Calculated results with some random noise added

{"compound": "monoclinic ZrO2", "system": "Ca atom occupying a Zr site beside a Ca_Zr substitution", "method": "approximate HSE06", "remark": "the host may rearrange around Ca_Zr–Ca_Zr(0); the host may rearrange around Ca_Zr–Ca_Zr(-1)", "transition level above valence band (0/-1) [eV]": 1.07}
{"compound": "silicon", "system": "nearest-neighbor pair of Zn substituting for Si and a B atom occupying a Si site", "method": "approximate HSE06", "remark": "at or just beyond a band edge in HSE06", "location of ε(+1/0) above the valence band edge [eV]": 0.22}
{"compound": "zircon, ZrSiO4", "system": "Zr vacancy beside a F_O substitution", "method": "approximate HSE06", "remark": "v_Zr(-4) may not be converged", "charge-conserving binding energy for F_O(+1) + v_Zr(-4) → F_O–v_Zr(-3) [eV]": 2.07}
{"compound": "θ-Al2O3", "system": "V_O-V_O complex", "method": "approximate HSE06", "remark": "v_O–v_O(+4) has rearranged away from the named sites; v_O–v_O(+4) may not be converged", "binding energy at E_F = the valence band's top [eV]": -0.91}
{"compound": "HfSiO4", "space_group": "I41/amd", "system": "N-on-O substitution directly beside substitutional F on the O site", "method": "approximate HSE06", "binding energy (positive if they attract) (F_O(+1) + N_O(-1) → F_O–N_O(0)) [eV]": 0.92}
{"compound": "SiC", "system": "+1 state of B_C with a neighbouring V_C, 4H", "method": "approximate r2SCAN", "migration barrier (within the (0 0 1) plane) [eV]": 5.61}
{"compound": "diamond", "system": "complex of one Al atom in place of a host C atom and the Sn-on-C substitution at nearest-neighbour separation", "method": "approximate HSE06", "binding energy (attraction positive) for Al_C(+1) + Sn_C(0) → Al_C–Sn_C(+1) [eV]": 4.11}
{"compound": "2H-MoS2", "space_group": "P63/mmc", "system": "F substituting for S paired with a Re atom occupying a Mo site", "method": "approximate HSE06", "remark": "the donor level of Re_Mo is probably too deep", "binding energy associated with F_S(0) + Re_Mo(+1) → F_S–Re_Mo(+1) [eV]": 0.63}